All values below are estimates from a machine-learned model of what the named method would give, not calculations or measurements. Some random noise has been added.

In the case of the Cu(111)/B-ended HfB2(0001) (aluminium diboride structure) interface with 0.38 ML of H (remark: not checked against measurements), the film-substrate work of separation (including relaxation, with the impurity remaining on the surface where it is more stable) from estimated r2SCAN is about 1.8 J/m².
Note on W at an interstitial site directly beside Nb occupying one Al site in wurtzite AlN: binding energy (cost of moving the two defects far apart, all species neutral) with estimated HSE06 is about 1.29 eV.
With the estimated r2SCAN+rVV10 functional, the film-substrate work of separation (including relaxation, with the impurity remaining on the surface where it is more stable) for Nb(110) deposited over 3.4e14 atoms/cm² of N on Ta2C(01-11) (anti-CdI2 structure) (remark: this method has passed no lab check, and failed one on pairs that react) works out to 3.92 J/m2.
System: the Li-on-Ge substitution and the Ca-on-Ge substitution in adjacent positions in the SiGe, ordered as zinc blende (the real alloy is random) lattice (remark: all defects neutral); functional: estimated HSE06; binding energy: about 3.10 eV.
The table lists the estimated r2SCAN relaxed interfacial work of separation for CuAu(101) bonded to Nb2C(01-11) (anti-CdI2 structure) with S at an areal density of 7.5 nm^-2 in between (remark: not checked against measurements) as 0.8 J/m2.
According to estimated HSE06, the binding energy (drop in energy from two distant neutral defects to one neutral pair) for the Co interstitial adjacent to a single Mg atom replacing Ge in SiGe (F-43m) equals 1.9 eV.
If you need the pairing energy (isolated neutral defects minus neutral pair, positive if bound) for Li at an interstitial site directly beside one Li atom in place of a host Si atom in SiGe, estimated HSE06 gives about 1.8 eV.
Evaluating the neutral complex binding energy for S at an interstitial site next to vanadium at an interstitial site in silicon with estimated HSE06 gives about 0.6 eV.
System: the Cu(001)/MoSi2(001) (molybdenum disilicide structure) junction incorporating 11.7 atoms of B per square nanometre (remark: not checked against measurements); functional: estimated r2SCAN; relaxed separation work (lower of the values for leaving the impurity on the film or on the substrate): about 2.5 J/m2.
The estimated r2SCAN+rVV10 relaxed work of separation (cost per unit area of detaching the film, with the impurity on the more favourable face) for a film of Sn(100) on TiN(001) (rock salt structure) with 2.2e14 O atoms per square centimetre at the interface (remark: this method has passed no lab check, and failed one on pairs that react) is 1.15 J/m².
We consider Sb on the Ge sublattice next to the Cl-on-O substitution in quartz-type GeO2 (remark: all defects neutral), for which the estimated HSE06 binding energy is 1.3 eV.
With the estimated HSE06 functional, the pairing energy (isolated neutral defects minus neutral pair, positive if bound) for a defect pair in rock-salt MgO with one C atom in an interstitial position next to P at a site normally held by O works out to 1.7 eV.
